Machine-learning estimates, not calculations

ML-r2SCAN+rVV10 run on tetragonal TiSb2(101) on a hexagonal Ti2AlN(10-10) substrate finished: ideal work of separation = 1.7 J/m²
ML-r2SCAN+rVV10 run on Ce(001) on BaO-ended BaTiO3(001) (cubic perovskite structure) (remark: this method failed a lab check: a work of adhesion's change between two substrates) finished: ideal work of separation = 1.08 J/m²
ML-r2SCAN+rVV10 run on monoclinic As2Se3(010) on a cubic LiAlGe(110) substrate finished: ideal work of separation = 0.69 J/m²
ML-r2SCAN+rVV10 run on Fd-3m LaNi2(100) on Fm-3m NdTe(100) finished: ideal work of separation = 1.64 J/m²
ML-r2SCAN+rVV10 run on orthorhombic ZrGe(010) on an orthorhombic Mo2C(010) substrate finished: ideal work of separation = 3.97 J/m²
ML-r2SCAN+rVV10 run on hexagonal LaZn5(0001) on a cubic Fe4N(100) substrate finished: ideal work of separation = 3.55 J/m²
ML-r2SCAN+rVV10 run on Pm-3m TlBr(110) on Fd-3m La2Zr2O7(110) finished: ideal work of separation = 0.58 J/m²
ML-r2SCAN+rVV10 run on Im-3m Li(100) on P21/m Ir4Si5(001) finished: ideal work of separation = 2.43 J/m²
ML-r2SCAN+rVV10 run on Fm-3m Ba2MgWO6(100) on Fm-3m BaO(100) finished: ideal work of separation = 2.71 J/m²
ML-r2SCAN+rVV10 run on I4/mmm Mn2Au(110) on Cmc21 Si2N2O(010) (remark: this method failed a lab check: work of separation) finished: ideal work of separation = 2.28 J/m²
ML-r2SCAN+rVV10 run on rhombohedral Bi(01-12) on a cubic NaBr(100) substrate (remark: this method failed a lab check: work of separation) finished: ideal work of separation = 0.2 J/m²
ML-r2SCAN+rVV10 run on orthorhombic YGe3(001) on a cubic YP(100) substrate finished: ideal work of separation = 1.03 J/m²
ML-r2SCAN+rVV10 run on P4/nmm WO3(001) on Pca21 HfO2(110) finished: ideal work of separation = 0.72 J/m²
ML-r2SCAN+rVV10 run on P63/mmc Ho(0001) on P42/nmc ZrO2(101) (remark: this method failed a lab check: work of separation) finished: ideal work of separation = 2.23 J/m²
ML-r2SCAN+rVV10 run on orthorhombic Nb2C(100) on a tetragonal AlInAs2(001) [zincblende (100)] substrate (remark: this method failed a lab check: work of separation) finished: ideal work of separation = 2.59 J/m²
ML-r2SCAN+rVV10 run on cubic RuAl(110) on a rhombohedral Bi2Te3(0001) substrate (remark: this method failed a lab check: work of separation) finished: ideal work of separation = 1.38 J/m²